Estimated by a model fitted to DFT

Pca21 HfO2(210) on I-42m Zr3GeO8(101) by surrogate r2SCAN+rVV10 => ideal work of separation 2.95 J m⁻²
Fm-3m SrSe(100) on Cm B4C(010) by surrogate r2SCAN+rVV10 => ideal work of separation 1.27 J m⁻²
rhombohedral RbTmO2(10-11) on a chalcopyrite MgGeAs2(110) substrate by surrogate r2SCAN+rVV10 => ideal work of separation 0.75 J m⁻²
tetragonal CoSn2(100) on a cubic ZrIr3(111) substrate by surrogate r2SCAN+rVV10 => ideal work of separation 2.73 J m⁻²
cubic V3Si(111) on a rhombohedral RbDyO2(0001) substrate by surrogate r2SCAN+rVV10 (remark: this method failed a lab check: work of separation) => ideal work of separation 0.45 J m⁻²
monoclinic HfS3(001) on a rhombohedral B(11-20) substrate by surrogate r2SCAN+rVV10 => ideal work of separation 1.93 J m⁻²
monoclinic MoO2(100) on a trigonal SiO2(10-10) substrate by surrogate r2SCAN+rVV10 (remark: this method failed a lab check: work of separation) => ideal work of separation 4 J m⁻²
hexagonal Sr(10-10) on a hexagonal Ru(0001) substrate by surrogate r2SCAN+rVV10 => ideal work of separation 2.44 J m⁻²
trigonal Nd2O2Se(0001) on a SiO2(001) (I-42d) substrate by surrogate r2SCAN+rVV10 => ideal work of separation 2.27 J m⁻²
Fm-3m Ir2P(110) on Pm-3m ScAl3(111) by surrogate r2SCAN+rVV10 => ideal work of separation 3.86 J m⁻²
cubic LuRh2(110) on a monoclinic InTaO4(010) substrate by surrogate r2SCAN+rVV10 (remark: this method failed a lab check: work of separation) => ideal work of separation 2.23 J m⁻²
C54 RuAl2(101) on an orthorhombic Ca2Si(001) substrate by surrogate r2SCAN+rVV10 => ideal work of separation 1.77 J m⁻²
rhombohedral Ni3C(01-12) on a D8m W5Si3(110) substrate by surrogate r2SCAN+rVV10 => ideal work of separation 4.76 J m⁻²
tetragonal NbRu(101) on a monoclinic Mg3P2O8(011) substrate by surrogate r2SCAN+rVV10 (remark: this method failed a lab check: work of separation) => ideal work of separation 0.94 J m⁻²
hexagonal Re(10-11) on an orthorhombic SrCaSi(001) substrate by surrogate r2SCAN+rVV10 (remark: this method failed a lab check: work of separation) => ideal work of separation 2.49 J m⁻²
R-3m NaScO2(10-14) on I-4 ZnIn2Te4(100) by surrogate r2SCAN+rVV10 => ideal work of separation 0.24 J m⁻²